ML estimates for real and hypothetical materials (not simulated directly)

- Ag2CoF5 (Pbam): ML-r2SCAN+U (remark: without LO-TO splitting) maximum zone-center phonon frequency (no LO-TO splitting) 494 cm^-1
- RhGeS (P21/c), (001) surface, from the bulk band edges: ML-HSE06 ionization potential 5.32 eV
- NaTaO3 (C2/m), Ta-site Mo, at the allowed chemical potentials that minimize its formation energy: ML-r2SCAN with HSE06 band edges (remark: further charges may be stable) midgap formation energy -0.05 eV
- ZrOs on AlGaSb2(001): ML-r²SCAN γ_int 0.63 J/m²
- Ag2AlGaSe4 (I-42m), (102) surface, from the bulk band edges: ML-HSE06 ionization potential 5.99 eV
- PtS2 monolayer/ZrSiTe: ML-r2SCAN+rVV10 unrelaxed W_sep 0.27 J/m²
- RaMgCu2O4 (P4/mmm): ML-r2SCAN+U predicted E_gap 0.63 eV
- TaPd (P213), (201) surface: ML-PBEsol work function φ 4.45 eV
- Ti7FeNi16SnOs7 (Pm): ML-r²SCAN predicted E_gap 0.00 eV
- HfZnGa4SiS11 (P1): ML-r2SCAN+rVV10 bulk modulus K 37.2 GPa
- AlSiAs (P3m1), (11-20) surface, from the bulk band edges: ML-r²SCAN ionization potential 5.20 eV
- Lu6In2Pb4C3I16 (P-1): ML-r2SCAN+rVV10 effective mass of electrons 0.88 m₀